Read every value below as a machine-learned estimate of what the stated method would give, not as a calculation or measurement. Some random noise has been added.

In the case of the Ag(111)/rock salt-type ZrN(001) stack with an amount of C equivalent to 1/2 ML between the layers (remark: not checked against measurements), the relaxed interfacial work of separation from ML-estimated r2SCAN is 1.1 J/m2.
The ML-estimated r2SCAN result for the segregation energy (final minus initial energy as the dopant leaves the semiconductor interior for the best interface site) of substitutional In on the Si site at the buried interface of TiPt3 (relaxed from COD 1539263)-covered Si(111) (remark: an idealized interface) is -0.7 eV.
If you need the vacancy-dopant cluster binding energy (amount by which the neutral cluster lies below all its isolated neutral parts) for a vacancy decorated with one As and one Mg on adjacent substitutional sites in silicon, ML-estimated HSE06 gives 4.42 eV.
In the ML-estimated r2SCAN description of a single Li interstitial at the interface of Ge(001) with an overlayer of PdIn (remark: an idealized interface), the segregation energy (best interface site versus semiconductor bulk, negative values favour pile-up) is -0.6 eV.
We consider B-ended aluminium diboride-type HfB2(0001) coated with Al(111), with C at 5.0 atoms per nm² at the boundary (remark: this method has passed no lab check, and failed one on pairs that react), for which the ML-estimated r2SCAN+rVV10 relaxed separation energy per unit area is 3.0 J/m².
In ML-estimated HSE06, the binding energy of the added interstitial associated with the Zn2V cluster in Ge with the Mo_i defect attached (remark: all defects neutral) is 2.60 eV.
Method: ML-estimated HSE06; property: pair binding energy; structure: the first-neighbour pair formed by a single O vacancy and Cl substituting for O in quartz-type GeO2 (remark: all defects neutral); value: 1.0 eV.
We consider the Hf2Cu (relaxed from COD 1524980)/Si(001) interface with an extra S atom between lattice sites (remark: an idealized interface), for which the ML-estimated r2SCAN bulk-to-interface segregation energy is about -2.0 eV.
Based on ML-estimated r2SCAN, the dopant segregation energy for the Na interstitial at the interface that Si(001) forms with amorphous Si0.9Ge0.1O2 (remark: an idealized interface; a learned potential made the glass) is estimated at about -4.7 eV.
In ML-estimated HSE06, the trap binding energy (last interstitial only, all species neutral, positive if trapped) associated with the F interstitial held at a cluster of three N substituted next to a vacancy in Ge (Fd-3m) is 2.3 eV.
Going by ML-estimated HSE06, the neutral binding energy (referenced to the two isolated neutral defects, positive if pairing is favoured) for Cd occupying one B site and interstitial N in adjacent positions in the BN (P63/mmc) lattice should be 1.1 eV.
Within ML-estimated r2SCAN+rVV10, the relaxed film-substrate work of separation for Ir(001) on YVO4(100) (zircon structure) with Cl at 10.1 atoms per nm² trapped beneath the film (remark: this method failed a lab check: a work of adhesion's change between two substrates) comes to about 0.52 J/m².
For the pair binding energy of the 1NN complex of Hf at a site normally held by Ge with interstitial C in Ge (Fd-3m) (remark: all defects neutral), ML-estimated HSE06 yields about 2.1 eV.
With the ML-estimated r2SCAN+rVV10 functional, the relaxed separation work (lower of the values for leaving the impurity on the film or on the substrate) for a film of Pb(111) on scheelite-type HfGeO4(112) with Mn impurities at 9.3e14 cm⁻² at the interface (remark: this method failed a lab check: a work of adhesion's change between two substrates) works out to about 1.41 J/m2.
The ML-estimated r2SCAN segregation energy (minimum dopant energy over interface sites minus its energy within the semiconductor) for the S interstitial at the boundary between Si(110) and a film of Pb (remark: an idealized interface) is about -3.2 eV.
